* LuBiTe3 [R3m, No. 160]: ML-r2SCAN+rVV10 modulus of rigidity 19.9 GPa
* SnGeTeSe(11-1) slab [Cm, No. 8]: ML-r2SCAN+rVV10 surface energy per unit area 0.37 J/m²
* dimolybdenum boride on top of silicon(100), with interfacial Al: ML-r2SCAN with HSE06 band edges (remark: this method failed a lab check) n-type barrier height 0.51 eV
* BaPdCd2 [Cmcm]: ML-HSE predicted bandgap 0.00 eV
* lead titanate–SrHfxTi1−xO3 (x = 0.25) heterointerface, (001) orientation, at the in-plane lattice constant of LaGaO3: an ML model of a dielectric-dependent hybrid + SOC (remark: this method failed a lab check) electron barrier from the first layer into the second layer 0.19 eV
* Ag3Bi11Te15Pt5 [P4/mmm, No. 123]: ML-r2SCAN+rVV10 predicted bandgap 0.00 eV
* P-31m SrSb2O6(10-12) on Fm-3m PbS(111): ML-r2SCAN+rVV10 (remark: this method failed a lab check) interfacial work of separation 0.55 J/m²
* melt-quenched amorphous Te0.88Zr0.12O2: ML-r2SCAN with HSE06's shift (remark: a learned potential made the glass; this method failed a lab check) predicted Eg (Tauc) 3.59 eV